CaAs [P6_3/mmc, hexagonal] by ML-DFT (r2SCAN) → orientation-averaged linear expansion coefficient α(300 K) 14.3 ppm/°C
Ba3Si4 [P42/mnm] by ML-DFT (r2SCAN) → orientation-averaged linear expansion coefficient α(300 K) 13.3 ppm/°C
YZrCN [P4/mmm, tetragonal] by ML-r2SCAN, quasi-harmonic to first order → r2SCAN-calculated average linear thermal expansivity at T = 300 K 7.9 ppm/°C
BiTmO3 [R3c, rhombohedral] by ML-r2SCAN+U → orientation-averaged linear expansion coefficient α(300 K) 5.9 ppm/°C
CaPtGe [Pnma] by ML-r2SCAN, quasi-harmonic to first order → r2SCAN-calculated average linear thermal expansivity at T = 300 K 13.5 ppm/°C
Li2ThMgBe3Te7 [P-43m, cubic] by ML-r2SCAN+rVV10 → orientation-averaged linear expansion coefficient α(300 K) 8.5 ppm/°C
Nd6TiAl2VC4 [Imm2, orthorhombic] by ML-r2SCAN, quasi-harmonic to first order → r2SCAN-calculated average linear thermal expansivity at T = 300 K 7.7 ppm/°C
MgCN2 [R-3m] by ML-r2SCAN, quasi-harmonic to first order → r2SCAN-calculated average linear thermal expansivity at T = 300 K 10.9 ppm/°C
CaMnC [P4/nmm, tetragonal] by ML-DFT (r2SCAN) → orientation-averaged linear expansion coefficient α(300 K) 11.0 ppm/°C
dititanium carbide [P-31m, trigonal] by ML-DFT (r2SCAN) → orientation-averaged linear expansion coefficient α(300 K) 5.6 ppm/°C
NaPrSnSeS2 [P3m1, trigonal] by ML-r2SCAN+rVV10 → orientation-averaged linear expansion coefficient α(300 K) 16.5 ppm/°C
Ba4Cu2Pd9O24 [P1, triclinic] by ML-r2SCAN, quasi-harmonic to first order → r2SCAN-calculated average linear thermal expansivity at T = 300 K 7.1 ppm/°C
Mg2Zn17 [R-3m, rhombohedral] by ML-r2SCAN, quasi-harmonic to first order → r2SCAN-calculated average linear thermal expansivity at T = 300 K 21.8 ppm/°C
barium monoselenide [F-43m, cubic] by ML-DFT (r2SCAN) → orientation-averaged linear expansion coefficient α(300 K) 5.8 ppm/°C
Zr5In2Pd2 [Pmm2, orthorhombic] by ML-DFT (r2SCAN) → orientation-averaged linear expansion coefficient α(300 K) 9.6 ppm/°C
AcMg3P3 [R-3] by ML-DFT (r2SCAN) → orientation-averaged linear expansion coefficient α(300 K) 10.3 ppm/°C